Estimated by a model fitted to DFT

Calculations on Br on N's site next to Hf on Al's site in wurtzite AlN in P63mc with ML-DFT-HSE06 (remark: shallow levels aren't counted) yield a transition level above valence band (+3/+2) of 3.29 eV.